# ML estimates for materials that may not exist

amorphous Ge52Sb24Te24 was studied in an ML model of a learned potential, where its density equals 5.42 g/cc. amorphous Si71Sc29 oxynitride with 37% N was studied in an ML model of a learned potential, where its density equals 2.95 g/cc. Within an ML model of a learned potential, amorphous Ge19Sb5Se5Te71 is found to have a density of 5.40 g/cc. amorphous As9Ge25Si10Te56 was studied in an ML model of a learned potential, where its density equals 4.96 g/cc. amorphous Ge24S17Si6Te53 was studied in an ML model of a learned potential, where its density equals 4.58 g/cc. amorphous Si21Sb2Se44S33 was studied in an ML model of a learned potential, where its density equals 2.78 g/cc. amorphous Si0.65Al0.35OxNy (N/(N+O) = 0.27) was studied in an ML model of a learned potential, where its density equals 2.66 g/cc. amorphous Ta2O5-SiO2-Sc2O3 (41.9 mol% Ta2O5 and 13.2 mol% Sc2O3, balance SiO2) was studied in an ML model of a learned potential, where its density equals 5.21 g/cc. amorphous Ta57As22Al15Ti6 oxide was studied in an ML model of a learned potential, where its density equals 5.38 g/cc. amorphous Ge23Sb22Te55 was studied in an ML model of a learned potential, where its density equals 5.80 g/cc. amorphous As24S24Sb39Si9Te4 was studied in an ML model of a learned potential, where its density equals 4.60 g/cc. Within an ML model of a learned potential, amorphous Ga44S8Sb24Te24 is found to have a density of 5.18 g/cc.